Machine-learning estimates, not calculations

wurtzite GaN, F on N's site next to Te on N's site; ML-HSE06; stabilization energy of the pair in F_N(0) + Te_N(+1) → F_N–Te_N(+1) 1 eV
hexagonal La2O3 (space group P-3m1), Ga at a La site next to Ge substituting for La; surrogate HSE06 (remark: shallow levels aren't counted); position of the +1/-1 level above the VBM 3.41 eV
zinc-blende InP, Ga on P's site next to Y on In's site; ML-estimated HSE06; energy released by the reaction Ga_P(+1) + Y_In(0) → Ga_P–Y_In(+1) 0.22 eV
NiSi2, Mn substituting Si and migrating via a Si vacancy, fluorite-type; ML-predicted r2SCAN; long-range migration barrier 1.82 eV
ZrSiO4 (space group I41/amd), Be_Si substitutional defect paired with the Ca-on-Zr substitution at nearest-neighbour distance; surrogate HSE06 (remark: shallow levels aren't counted); ε(-2/-3) measured down from the conduction band edge 4.16 eV
Hf0.5Zr0.5O2 in hafnia's polar orthorhombic form, with Hf and Zr in alternate (001) planes, nitrogen at an oxygen site paired with an O_i interstitial; estimated HSE06 (remark: shallow levels aren't counted); thermodynamic charge transition level (+1/-1) from the valence band 2.56 eV
ZnSe (space group F-43m), migration of interstitial S, zinc-blende, charge +2; ML-estimated r2SCAN; migration barrier 0.84 eV
monoclinic HfO2, As on O's site next to Ca on Hf's site; ML-estimated HSE06; fixed-charge binding energy (q = -1) 1.06 eV
h-BN, Mg replacing a B atom beside F in place of one N atom; estimated HSE06; binding energy (positive if they attract) (Fermi level at mid-gap) 4.76 eV
TiO2 (space group P42/mnm), Ti-site Zn with an adjacent Ti vacancy, q = -4, rutile; ML-predicted r2SCAN; energy barrier for diffusion (excluding formation) 1.76 eV
GeO2, Co_int in charge state +3, rutile; estimated HSE06; migration barrier 2.08 eV
orthorhombic Si2N2O, empty Si lattice site with an extra Be atom between lattice sites as its nearest neighbour; surrogate HSE06; fixed-charge binding energy for v_Si(-4) + Be_i(0) → v_Si–Be_i(-4) 2.21 eV
rutile SnO2 (space group P42/mnm), complex of Ca substituting for Sn and a Mn_i interstitial; ML-estimated HSE06 (remark: shallow levels aren't counted); transition level above valence band (+1/0) 2.2 eV
4H-SiC (space group #186), vanadium incorporated on the Si sublattice paired with vanadium incorporated on the Si sublattice; ML-estimated HSE06 (remark: shallow levels aren't counted); (-1/0) CTL above the VBM 2.03 eV
ZrO2 (space group P42/nmc), Cd on the Zr site paired with a Zr vacancy carrying total charge -6, tetragonal; ML-r2SCAN; energy barrier for diffusion (excluding formation) 2.64 eV
θ-Al2O3, O_Al substitutional defect next to the Sb_Al substitutional defect; surrogate HSE06 (remark: shallow levels aren't counted); transition level above valence band (+2/+1) 2.22 eV
cubic Y2O3, beryllium at an yttrium site paired with the oxygen vacancy; ML-HSE06 (remark: shallow levels aren't counted); ε(+2/+1) above the valence band maximum 0.8 eV
diamond cubic Si (space group Fd-3m), Mn atom at an interstitial site next to a Mn_i interstitial; ML-predicted HSE06; stabilization energy of the pair in Mn_i(0) + Mn_i(0) → Mn_i–Mn_i(0) 1.13 eV
cubic CaF2, first-neighbour pair formed by one In atom in place of a host Ca atom and one Y atom in place of a host Ca atom; ML-HSE06; binding energy of the pair in charge state +2 -0.29 eV
2H-MoS2 (space group P63/mmc), nearest-neighbor pair of substitutional chlorine on the sulfur sublattice and substitutional barium on the molybdenum sublattice; ML-HSE06; Fermi-level-dependent binding energy at the valence band's top 0.96 eV
2H-WSe2, rhenium at a tungsten site paired with titanium substituting for tungsten; ML-predicted HSE06; binding energy (positive if they attract) (Re_W(+1) + Ti_W(-1) → Re_W–Ti_W(0)) 0.44 eV
diamond, one Se atom in place of a host C atom and Ge on the C sublattice side by side; surrogate HSE06 (remark: shallow levels aren't counted); thermodynamic +2/+1 level above the valence band 2.4 eV
β-Ga2O3, Li on the Ga sublattice paired with a single O interstitial at nearest-neighbour distance; ML-estimated HSE06 (remark: shallow levels aren't counted); position of the -2/-4 level above the VBM 4.1 eV
α-SnO (space group P4/nmm), substitutional Ge on the Sn site next to H at an interstitial site; ML-estimated HSE06; fixed-charge binding energy for Ge_Sn(0) + H_i(+1) → Ge_Sn–H_i(+1) 0.2 eV